{"compound": "CsYbSe2", "space_group": "R-3m, no. 166", "method": "ML-r²SCAN+rVV10", "unscreened free-carrier plasma energy ħω_p [eV]": 1.17}
{"compound": "ScZr2Sn", "space_group": "P4/mmm", "method": "ML-r²SCAN", "unscreened free-carrier plasma energy ħω_p [eV]": 3.31}
{"compound": "Mg3Zn8In", "space_group": "R3m, no. 160", "method": "ML-r²SCAN", "unscreened free-carrier plasma energy ħω_p [eV]": 6.82}
{"compound": "Al2Fe3Tm", "space_group": "R-3m", "method": "ML-r²SCAN", "unscreened free-carrier plasma energy ħω_p [eV]": 3.20}
{"compound": "Sc2ZrIr2", "space_group": "P63/mmc, no. 194", "method": "ML-r²SCAN", "unscreened free-carrier plasma energy ħω_p [eV]": 3.75}
{"compound": "SrPt3Mg4", "space_group": "P4/mmm, no. 123", "method": "ML-r²SCAN", "unscreened free-carrier plasma energy ħω_p [eV]": 4.80}
{"compound": "BaNi2Ga9", "space_group": "P6/mmm, no. 191", "method": "ML-r²SCAN", "unscreened free-carrier plasma energy ħω_p [eV]": 4.36}
{"compound": "Ag2MgGaTe4", "space_group": "I-4, no. 82", "method": "ML-r²SCAN+rVV10", "unscreened free-carrier plasma energy ħω_p [eV]": 2.31}
{"compound": "PrMgNi4", "space_group": "F-43m, no. 216", "method": "ML-r²SCAN", "unscreened free-carrier plasma energy ħω_p [eV]": 3.18}
{"compound": "Pd9SnAl2", "space_group": "P4/mmm, no. 123", "method": "ML-r²SCAN", "unscreened free-carrier plasma energy ħω_p [eV]": 4.27}
{"compound": "ZrTiHfAl", "space_group": "P4mm, no. 99", "method": "ML-r²SCAN", "unscreened free-carrier plasma energy ħω_p [eV]": 3.29}
{"compound": "ZrPd2Au", "space_group": "Cmcm", "method": "ML-r²SCAN", "unscreened free-carrier plasma energy ħω_p [eV]": 4.12}